Surrogate-model predictions

Within ML-estimated HSE06, B at the C position adjacent to As at the C position (BC–AsC) in 4H-SiC is found to have a complex binding energy for As_C⁺ + B_C⁻ ⇌ (As_C–B_C)⁰ (positive = bound) of 0.52 eV. Mn migration by the interstitial mechanism in SiGe (space group F-43m) (ordered zinc-blende, charge +2) was studied in ML-predicted r2SCAN, where its migration barrier equals 0.73 eV.